Machine-learning estimates for possibly hypothetical materials (not simulated directly)

formula & space group & case & functional & remark & result \\
\hline
Sr0.5Pb0.5Hf0.75Ge0.25O3/CaSnO3 on KTaO3(001) & - & - & an ML model of a dielectric-dependent hybrid + spin-orbit coupling & this method failed a lab check & hole barrier from the first layer into the second 1.52 eV \\
monoclinic Cr₂InNa₃Se₆ & No. 12 & - & ML-DFT-r2SCAN & - & static dielectric constant 14.5 \\
monoclinic SnAl₄O₈ & No. 12 & - & ML-r²SCAN+rVV10 & - & shear modulus 92 GPa \\
BaBiMnSbO6 & Pc & - & ML-r²SCAN+U & - & bulk modulus 112 GPa \\
orthorhombic La₂Ba₃Sb₄ & No. 19 & - & ML-DFT-r2SCAN & - & shear modulus 20.6 GPa \\
SiS glass (atomic ratio Si:S = 14:86) & - & - & ML-r²SCAN+D3 & a learned potential made the glass & predicted gap without tail states 2.66 eV \\
GeSiTe glass (atomic ratio Ge:Si:Te = 18:46:36) & - & - & ML-DFT-r2SCAN & a learned potential made the glass & static dielectric constant 16.2 \\
Ni₃Si₂O₅(OH)₄ bilayer (space group No. 185) & - & - & ML-r²SCAN+rVV10 & this method failed a lab check & work of separation 0.502 J/m² \\
InSnTaS6 & P312 & S vacancy, in the growth that favours it most & ML-r²SCAN with HSE06 band edges & further charges may be stable & formation energy with Fermi level in mid gap 0.18 eV \\
osmium in tantalum at 600 K & - & - & ML-DFT-r2SCAN & - & free energy of segregation to grain boundaries -0.37 eV \\
InP₀.₃₇₅As₀.₆₂₅/Al₀.₁₂₅Ga₀.₈₇₅As₀.₁₂₅Sb₀.₈₇₅ heterojunction, pseudomorphic on GaSb(001) & - & - & ML-HSE06 + spin-orbit coupling & this method failed a lab check & hole barrier from the first layer into the second -0.56 eV \\
Hf₁₆.₈Y₁₀.₆Al₉.₂O₆₃.₄ glass & - & - & ML-r²SCAN+rVV10 & a learned potential made the glass & density 6.95 g/cm³ \\
monoclinic ordered Ba₀.₁₂₅Ca₀.₈₇₅MgSe₂ & No. 12 & (201) slab & ML-DFT-r2SCAN & - & surface energy 0.45 J/m² \\
monoclinic Bi₃SmO₆ & No. 11 & - & ML-r²SCAN+U & - & formation energy -1.93 eV per atom \\
β-Al₀.₂₅In₀.₅Ga₁.₂₅O₃/β-In₀.₂₅Al₀.₇₅GaO₃ heterojunction, pseudomorphic on β-Al₁.₂₅In₀.₅Ga₀.₂₅O₃(001) & - & - & an ML model of a dielectric-dependent hybrid + spin-orbit coupling & this method failed a lab check & electron barrier from the first layer into the second 0.61 eV \\
cubic CoHfGe & No. 216 & - & ML-DFT-PBEsol & - & shear modulus 56 GPa \\